Approximate values: calculated results with some random noise added.

For a system consisting of antimony occupying germanium or silicon sites at the interface of silicon grown on (001)-oriented Si0.75Ge0.25 (impurity sheet density 0.83×10¹⁴ cm⁻²) (remark: the alloy is an ordered stand-in), the approximate r2SCAN meta-GGA ΔE_seg (bulk Si → interface) is 0.1 eV.
The approximate r2SCAN meta-GGA value of the migration energy barrier along the [0 0 1] direction for interstitial Ag diffusion in α-quartz GeO2 (singly positive) is about 0.5 eV.
[approximate r2SCAN+rVV10 with HSE06 band edges] The hole Schottky barrier for Pm-3n Nb3Ge(111) deposited on P-3m1 MgI2(0001) (remark: this method failed a lab check: a barrier's change between two metals on one substrate) is about 4.12 eV.
In approximate r2SCAN with HSE06 band edges, the electron Schottky barrier associated with a WB contact on InGaP2(001) (remark: this method failed its lab check) is 0.51 eV.
Approximate HSE06 hybrid DFT | interstitial Ta diffusion in zinc-blende TeZn (singly positive, unpaired electrons: 2) (remark: The search reached its limit of time before it had tried every likely hop, so a lower path is likelier than usual) | E_m (3D) | 1.3 eV
For the metastable (0/−1) thermodynamic transition level below the conduction band edge of In on Ga's site next to interstitial O in beta-Ga2O3 (C2/m), approximate HSE06 hybrid DFT yields about 0.94 eV.
Note that the approximate PBE0 binding energy (F(i)′ + H(i)′ -> (F(i)-H(i))′′, > 0 is attractive) for a H(i)-F(i) pair in baddeleyite (O2Zr) (remark: F_i–H_i can rearrange into a lower defect; F_i can rearrange into a lower defect) is about -0.41 eV.
Turning to the CdxMg1−xS (x = 0.25)–Si1−xGex (x = 0.875) heterointerface, pseudomorphic on Ge(110) (remark: this method failed a lab check: barrier for electrons), the approximate HSE06 with spin–orbit coupling conduction-band offset (second layer minus the first layer) amounts to about -0.29 eV.
The value we adopt for the approximate r2SCAN meta-GGA E_m (3D) of interstitial vanadium diffusion in wurtzite OZn (triply positive, unpaired electrons: 2) (remark: In r2SCAN a form with the displaced host atom further from the guest, or the host further rearranged, lies up to 0.3 eV below the lowest compact form) is about 1.7 eV.
Based on approximate HSE06 hybrid DFT, the (+2/0) thermodynamic transition level below the conduction band edge for Si on Ga's site next to interstitial H in β-Ga2O3 (C2/m) is estimated at about -0.12 eV.
The approximate r2SCAN meta-GGA result for the ΔG_seg (bulk → GB) of cobalt containing dissolved niobium at 650 kelvin is about -0.8 eV.
For migration of the Ag(Co)–V(Co) pair in hcp Co, the activation energy of diffusion expected from approximate r2SCAN meta-GGA is about 2.9 eV.
Checked the approximate r2SCAN meta-GGA most negative segregation energy for gold containing dissolved tantalum at 700 kelvin and got 0.1 eV.
Note that the approximate HSE06 hybrid DFT binding energy (neutral pair from neutral constituents, > 0 is attractive) for an Y(Ti)-Nb(Ti) pair in anatase O2Ti is 3.2 eV.
Using approximate HSE06 hybrid DFT, we find that the (+1/−1) thermodynamic transition level above the valence band edge for Be on Ga's site next to Cd on Ga's site in wurtzite GaN (P63mc) (remark: the host may rearrange around Be_Ga–Cd_Ga(+1)) is about 0.51 eV.
